Machine-learning estimates, not calculations

Q: What does ML-predicted r²SCAN+rVV10 give for cubic LaSn3(110) with a tetragonal MnPd(001) overlayer?
A: The ideal work of separation (W_sep) is 2.5 J/m2.

Q: What does ML-predicted r²SCAN+rVV10 give for cubic InP(111)B with a tetragonal LaOF(101) overlayer?
A: The ideal work of separation (W_sep) is 0.7 J/m2.

Task: estimate the ML-predicted r²SCAN+rVV10 result for tetragonal TiAl3(112) with a cubic Pd3Sn(111) overlayer.
Answer: ideal work of separation (W_sep) 3.5 J/m2

Task: estimate the ML-predicted r²SCAN+rVV10 result for Cmcm TaB(001) on Pnma LaAsTe(101) (remark: this method failed a lab check: work of separation).
Answer: ideal work of separation (W_sep) 1.6 J/m2

Q: What does ML-predicted r²SCAN+rVV10 give for tetragonal Sr4P2O(001) with a fcc Al(111) overlayer (remark: this method failed a lab check: work of separation)?
A: The ideal work of separation (W_sep) is 1.2 J/m2.

Task: estimate the ML-predicted r²SCAN+rVV10 result for cubic SrTiO3(100) with a tetragonal Cu2ZnGeSe4(001) overlayer.
Answer: ideal work of separation (W_sep) 0.9 J/m2

Q: What does ML-predicted r²SCAN+rVV10 give for hexagonal Na3Sb(0001) with a hexagonal GaN(10-10) overlayer?
A: The ideal work of separation (W_sep) is 0.9 J/m2.

Task: estimate the ML-predicted r²SCAN+rVV10 result for hexagonal Ti2GaC(0001) with a bcc W(100) overlayer.
Answer: ideal work of separation (W_sep) 4.8 J/m2

Task: estimate the ML-predicted r²SCAN+rVV10 result for c-BN(111)B with a cubic MgPd(111) overlayer (remark: this method failed a lab check: work of separation).
Answer: ideal work of separation (W_sep) 2.9 J/m2

Task: estimate the ML-predicted r²SCAN+rVV10 result for P6/mmm TaB2(10-12) on Imma BaAg2(112).
Answer: ideal work of separation (W_sep) 2.4 J/m2

Q: What does ML-predicted r²SCAN+rVV10 give for trigonal SrMg2Sb2(0001) with a hexagonal Sc5Ge3(0001) overlayer (remark: this method failed a lab check: work of separation)?
A: The ideal work of separation (W_sep) is 2.1 J/m2.

Q: What does ML-predicted r²SCAN+rVV10 give for cubic BaF2(110) with a delafossite CuCrO2(1-102) overlayer?
A: The ideal work of separation (W_sep) is 0.8 J/m2.

Q: What does ML-predicted r²SCAN+rVV10 give for Pnma CoB(110) on Ibam SiSe2(010) (remark: this method failed a lab check: work of separation)?
A: The ideal work of separation (W_sep) is 0.9 J/m2.

Q: What does ML-predicted r²SCAN+rVV10 give for tetragonal Sr2TiO4(001) with a hexagonal NbN(10-12) overlayer (remark: this method failed a lab check: work of separation)?
A: The ideal work of separation (W_sep) is 1.9 J/m2.

Q: What does ML-predicted r²SCAN+rVV10 give for P4/mmm CoPt(001) on P3121 BeF2(10-10) (remark: this method failed a lab check: work of separation)?
A: The ideal work of separation (W_sep) is 0.8 J/m2.

Task: estimate the ML-predicted r²SCAN+rVV10 result for Fd-3m C(111) on Fm-3m BaS(100).
Answer: ideal work of separation (W_sep) 0.9 J/m2